Surrogate-model predictions

Q: What does ML-r2SCAN+rVV10 give for the Pd2Ge(10-10) (P-62m)/Cu2GeTe3(121) (Imm2) interface?
A: The ideal work of separation is 1.6 J/m^2.

Q: What does ML-r2SCAN+rVV10 give for P6/mmm HfB2(10-11) on Fm-3m PbTe(100) (remark: this method failed a lab check: work of separation)?
A: The ideal work of separation is 1.5 J/m^2.

Task: estimate the ML-r2SCAN+rVV10 result for Pm-3m FeRh(100) on P4/mmm MnPt(110).
Answer: ideal work of separation 3.8 J/m^2

Task: estimate the ML-r2SCAN+rVV10 result for P-31m CaSb2O6(10-12) on Cm AlGa3N4(010) [wurtzite (11-20)].
Answer: ideal work of separation 1.6 J/m^2